According to an ML model of a dielectric-dependent hybrid + SOC, the interface of KTaO3 with Y0.5Bi0.5ScO3 on CaZr0.5Ge0.5O3(001) (remark: this method failed a lab check) has an Ev(KTaO3) - Ev(Y0.5Bi0.5ScO3) of -1.22 eV. According to an ML model of a dielectric-dependent hybrid + SOC, the interface of LaScO3 with Ba0.5Pb0.5Sn0.25Ti0.75O3 on La0.5Bi0.5ScO3(001) (remark: this method failed a lab check) has an Ev(LaScO3) - Ev(Ba0.5Pb0.5Sn0.25Ti0.75O3) of -0.52 eV. At the ML model of a dielectric-dependent hybrid + SOC level, the interface of SrZr0.25Hf0.75O3 with LaScO3 on PrScO3(001) (remark: this method failed a lab check) shows an Ev(SrZr0.25Hf0.75O3) - Ev(LaScO3) of -0.54 eV. According to an ML model of a dielectric-dependent hybrid + SOC, the interface of PbHf0.75Sn0.25O3 with PbTiO3 on SrZr0.25Hf0.75O3(001) (remark: this method failed a lab check) has an Ev(PbHf0.75Sn0.25O3) - Ev(PbTiO3) of -0.35 eV. At the ML model of a dielectric-dependent hybrid + SOC level, KSbO3/K0.5Na0.5TaO3 on AgNbO3(001) (remark: this method failed a lab check) shows an Ev(KSbO3) - Ev(K0.5Na0.5TaO3) of -0.19 eV. At the ML model of a dielectric-dependent hybrid + SOC level, the interface of Ca0.5Pb0.5Zr0.5Hf0.5O3 with K0.5Na0.5SbO3 on BaHf0.75Ti0.25O3(001) (remark: this method failed a lab check) shows an Ev(Ca0.5Pb0.5Zr0.5Hf0.5O3) - Ev(K0.5Na0.5SbO3) of 1.17 eV. According to an ML model of a dielectric-dependent hybrid + SOC, the interface of SrGeO3 with LaScO3 on Na0.5Ag0.5SbO3(001) (remark: this method failed a lab check) has an Ev(SrGeO3) - Ev(LaScO3) of -0.16 eV. At the ML model of a dielectric-dependent hybrid + SOC level, the interface of SrSn0.75Ge0.25O3 with KTaO3 on SrTiO3(001) (remark: this method failed a lab check) shows an Ev(SrSn0.75Ge0.25O3) - Ev(KTaO3) of -0.17 eV.